Formula & Symmetry & Functional & Hole mass [m_e] \\
\hline
SnMnNa2Se4 & No. 82 & ML-r2SCAN+rVV10 & 3.17 \\